Estimates for ideal, clean interfaces

ML-estimated r2SCAN+rVV10 gives a film of LaGa2(0001) [P6/mmm] on BAs(111)B [F-43m] (remark: this method failed a lab check: work of separation) an ideal work of separation of 2.43 J/m2.

ML-estimated r2SCAN+rVV10 predicts that P213 FeSi(110) on P2/c ZnWO4(111) has an ideal work of separation of 1.05 J/m2.

ML-estimated r2SCAN+rVV10 gives P-6m2 WC(11-20) on Pm-3n W(100) an ideal work of separation of 5.99 J/m2.

ML-estimated r2SCAN+rVV10 gives a film of MoSi2(110) [I4/mmm] on MgAu(111) [Pm-3m] an ideal work of separation of 2.53 J/m2.

ML-estimated r2SCAN+rVV10 predicts that a film of FePt(101) [P4/mmm] on Mo2B(101) [I4/mcm] has an ideal work of separation of 3.84 J/m2.

ML-estimated r2SCAN+rVV10 gives a film of Pd16S7(110) [I-43m] on Pb(100) [Fm-3m] an ideal work of separation of 2.05 J/m2.

ML-estimated r2SCAN+rVV10 gives a film of TiB2(0001) [P6/mmm] on Ti2GaN(10-11) [P63/mmc] an ideal work of separation of 4.64 J/m2.

ML-estimated r2SCAN+rVV10 predicts that Na2O(110) covered by Y(0001) (remark: this method failed a lab check: a work of adhesion's change between two substrates) has an ideal work of separation of 1.54 J/m2.